ML-r²SCAN with HSE06 band edges gives a Hf-on-B substitution (Hf_B) in KBC2O6 [C2, #5] (remark: further charges may be stable) a transition level above valence band (+1/0) of 5.07 eV.

ML-r²SCAN+rVV10 predicts that the Nb2C(0001)–Re(0001) interface (remark: this method failed a lab check) has a work of separation of 5.64 J/m².

ML-r²SCAN+rVV10 gives a-Te-S-Ge (23 at.% S and 9 at.% Ge, balance Te) (remark: a learned potential made the glass) a Young's modulus of 18.6 GPa.

ML-r²SCAN+rVV10 with HSE06 band edges predicts that BiVO4(110) [C2/c] with a MgGeP2(101) [I-42d] overlayer has a valence offset (film less substrate) of 1.94 eV.

ML-r2SCAN meta-GGA predicts that a neutral Ti vacancy in NiTiO3 [C2/m] (Ti-rich) has a formation energy of 12.83 eV.

ML-r²SCAN+rVV10 gives Cs2TlCuCl5 [P-3, #147] an estimated band gap of 0.29 eV.

an ML model of the study of a defect (r²SCAN, against HSE06's band edges) gives an O-site vacancy (V_O) in Hf7Ti7Cr4O34 [P-1, #2] (remark: further charges may be stable) a defect's formation energy in mid-gap, under the growth that favours it of 0.66 eV.

ML-HSE06 hybrid DFT gives Mg3SbP [Ia-3, #206] an estimated band gap of 1.72 eV.

ML-HSE06 hybrid DFT gives Li6PdSe5 [C2/m] an estimated band gap of 0.84 eV.

ML-r2SCAN meta-GGA predicts that HgV3S4 [P1, #1] has a shear modulus of 26.7 GPa.

ML-r2SCAN meta-GGA predicts that MgPt5Ge [P4/mmm] has a resistivity at 300 K of 15.3 μΩ cm.

ML-HSE06 hybrid DFT predicts that Co2As2O5 [Pccn, #56] has an electronic permittivity of 3.92.

ML-HSE06 hybrid DFT gives a-Si-Y-Ta-O (cation ratio Si:Y:Ta = 79:13:8) (remark: a learned potential made the glass) an estimated gap with tail states of 5.59 eV.

ML-r2SCAN meta-GGA predicts that Mg4InAl3 [I4/mmm, #139] has a formation energy of -0.01 eV/atom.

ML-r2SCAN meta-GGA predicts that K2Ca(TeO3)2 [R-3m, #166] has an estimated band gap of 4.08 eV.

ML-r²SCAN+rVV10 predicts that amorphous zinc gallium tantalum oxide (Zn0.44Ga0.41Ta0.15O1.43) (remark: a learned potential made the glass) has a Young's modulus of 96 GPa.

ML-HSE06 + SOC gives the MgS1−xTex (x = 0.125)/Al0.1875Ga0.8125As0.5625Sb0.4375 heterojunction, strained to AlAs (110) (remark: this method failed a lab check) an electron barrier from the first layer into the second of -0.24 eV.

ML-r2SCAN meta-GGA gives a-SiTaYON (23.9 at.% Si, 6.4 at.% Ta, 3.4 at.% Y, 61.7 at.% O and 4.6 at.% N) (remark: a learned potential made the glass) a formation energy of -2.83 eV/atom.

ML-r²SCAN+rVV10 with HSE06 band edges predicts that Sn(101)/1L-SnSe (remark: this method failed a lab check) has an electron barrier of 0.74 eV.

ML-r2SCAN meta-GGA gives a dilute Al dopant in Ga [Fd-3m, #227] a heat of solution from its element of 0.23 eV.

ML-r2SCAN meta-GGA gives RbAlCuPO4 [P3_2, #145] a shear modulus of 25.6 GPa.

ML-r2SCAN meta-GGA predicts that a dilute Ga solute in Pb [Fm-3m] has a heat of solution from its element of 0.41 eV.

ML-r2SCAN meta-GGA gives Ba3YB9O18 [P63/m] a static dielectric constant of 7.5.

ML-r2SCAN meta-GGA gives Mn2Ni9Te [P4/mmm, #123] a bulk modulus of 176 GPa.

ML-r²SCAN+rVV10 predicts that Pt(111) on KBr(001) (rock salt structure) (remark: this method failed a lab check) has a work of separation of 0.56 J/m².

ML-HSE06 hybrid DFT gives Ca2I3Cl [C2, #5] an estimated band gap of 4.92 eV.

ML-r2SCAN meta-GGA gives Sr2TiO4 [P21/c] a hole mass of 7.3 m_e.

ML-r2SCAN meta-GGA gives Ni5IrPt2 [I4/mmm, #139] a bulk modulus of 235 GPa.

ML-r²SCAN+rVV10 predicts that a-C-Ge (49 at.% Ge, balance C, mass density 2.476 g cm⁻³) (remark: a learned potential made the glass) has a formation energy of 0.44 eV/atom.

ML-DD-RSH-CAM predicts that interstitial H in LuNbO4 [P2/c] (remark: further charges may be stable) has a transition level above valence band (+1/0) of 4.52 eV.

ML-HSE06 + SOC gives the AlAs/InxAl1−xAs (x = 0.5625) heterojunction, strained to AlAs0.375Sb0.625 (001) (remark: this method failed a lab check) an electron barrier from the first layer into the second of -0.20 eV.

ML-r2SCAN meta-GGA predicts that Sr2Y2Se5 [Pbam, #55] has an electron effective mass of 0.59 m_e.